Estimated by a model fitted to DFT

With ML-r²SCAN+rVV10, we obtain for a film of cubic Laves phase LuIr2(100) on cubic CaF2(110) (remark: this method failed a lab check: work of separation) an ideal work of separation of 1.2 J/m².
Calculations on a film of cubic SrTiO3(110) on orthorhombic SrSnO3(001) with ML-r²SCAN+rVV10 yield an ideal work of separation of 3 J/m².
With ML-r²SCAN+rVV10, we obtain for a film of cubic BeSe(110) on orthorhombic Ca2Ga2O5(010) an ideal work of separation of 1.79 J/m².
With ML-r²SCAN+rVV10, we obtain for a film of hexagonal V2AlC(0001) on cubic V3Si(111) an ideal work of separation of 4.72 J/m².
With ML-r²SCAN+rVV10, we obtain for a film of hexagonal Co(10-10) on tetragonal LaOF(100) (remark: this method failed a lab check: work of separation) an ideal work of separation of 1.42 J/m².
With ML-r²SCAN+rVV10, we obtain for Pa-3 PdSb2(111) on P21 Te2O5(100) (remark: this method failed a lab check: work of separation) an ideal work of separation of 1.78 J/m².
Calculations on a film of cubic SrPd2(110) on hexagonal Nb2GaC(10-10) with ML-r²SCAN+rVV10 yield an ideal work of separation of 2.27 J/m².
With ML-r²SCAN+rVV10, we obtain for Fm-3m Co2FeGa(100) on Fd-3m MgIn2S4(100) (remark: this method failed a lab check: work of separation) an ideal work of separation of 1.89 J/m².
With ML-r²SCAN+rVV10, we obtain for Pm-3m NiAl(110) on P63/mmc MgMoN2(10-10) (remark: this method failed a lab check: work of separation) an ideal work of separation of 1.75 J/m².
With ML-r²SCAN+rVV10, we obtain for a film of tetragonal CuAu(101) on body-centered cubic Li(100) an ideal work of separation of 2.22 J/m².
Calculations on a film of cubic TiN(100) on tetragonal FeF2(001) with ML-r²SCAN+rVV10 (remark: this method failed a lab check: work of separation) yield an ideal work of separation of 1.49 J/m².
With ML-r²SCAN+rVV10, we obtain for a film of hexagonal TaSi2(0001) on tetragonal ZnF2(101) (remark: this method failed a lab check: work of separation) an ideal work of separation of 1.21 J/m².
With ML-r²SCAN+rVV10, we obtain for a film of CrSi2-type NbGe2(10-11) on orthorhombic Si2N2O(110) (remark: this method failed a lab check: work of separation) an ideal work of separation of 1.62 J/m².
With ML-r²SCAN+rVV10, we obtain for Fm-3m Mg2Sn(110) on Pnma Sb2Se3(100) an ideal work of separation of 0.5 J/m².
With ML-r²SCAN+rVV10, we obtain for Fm-3m Pd(110) on I-42m Cu2CdGeSe4(001) (remark: this method failed a lab check: work of separation) an ideal work of separation of 1.58 J/m².
With ML-r²SCAN+rVV10, we obtain for Pb(111) deposited on TaN-terminated TaN(11−21) (ε-TaN structure) (remark: this method has passed no lab check, and failed one on pairs that react) an ideal work of separation of 1.62 J/m².
With ML-r²SCAN+rVV10, we obtain for Pm-3m SrMg(100) on Pbam Ru5Si3(010) an ideal work of separation of 3.02 J/m².
Calculations on Fm-3m ZrN(100) on P63/mmc NiSb(10-10) with ML-r²SCAN+rVV10 yield an ideal work of separation of 1.42 J/m².
Calculations on a film of trigonal Mg3Sb2(0001) on tetragonal Cu2WS4(001) with ML-r²SCAN+rVV10 yield an ideal work of separation of 0.56 J/m².
With ML-r²SCAN+rVV10, we obtain for Im-3m Nb(111) on F-43m CdS(110) (remark: this method failed a lab check: work of separation) an ideal work of separation of 2.33 J/m².
Calculations on a film of body-centered cubic Na(110) on cubic SrTl(111) with ML-r²SCAN+rVV10 yield an ideal work of separation of 0.86 J/m².
With ML-r²SCAN+rVV10, we obtain for a film of cubic ThN(100) on hexagonal FeSn(20-21) an ideal work of separation of 1.94 J/m².
With ML-r²SCAN+rVV10, we obtain for a film of hexagonal Ti2AlC(0001) on cubic LaPb3(111) an ideal work of separation of 2.76 J/m².
Calculations on Pm-3m LuPd(110) on Pna21 MgSiN2(010) with ML-r²SCAN+rVV10 (remark: this method failed a lab check: work of separation) yield an ideal work of separation of 2.06 J/m².
With ML-r²SCAN+rVV10, we obtain for a film of orthorhombic Sr2Ta2O7(010) on rhombohedral AlF3(11-20) an ideal work of separation of 0.73 J/m².
Calculations on a film of tetragonal Nb4N5(100) on rhombohedral Ni3Se2(10-11) with ML-r²SCAN+rVV10 yield an ideal work of separation of 1.48 J/m².
Calculations on a film of hexagonal MoTe2(0001) on rhombohedral TlBiS2(10-11) with ML-r²SCAN+rVV10 yield an ideal work of separation of 0.28 J/m².
Calculations on Pnma Ni2Si(100) on Pnma NiGe(001) with ML-r²SCAN+rVV10 yield an ideal work of separation of 3.11 J/m².
Calculations on a film of trigonal Nd2O2Se(0001) on trigonal MgAl2C2(0001) with ML-r²SCAN+rVV10 yield an ideal work of separation of 1.1 J/m².
Calculations on Fm-3m ZrB12(111) on Pm-3m TmMg(100) with ML-r²SCAN+rVV10 yield an ideal work of separation of 4.39 J/m².
Calculations on Pm-3m CsAu(110) on P212121 BaSiO3(001) with ML-r²SCAN+rVV10 yield an ideal work of separation of 0.45 J/m².
With ML-r²SCAN+rVV10, we obtain for I4/mmm SnF4(001) on F-43m VFeSb(100) an ideal work of separation of 1.9 J/m².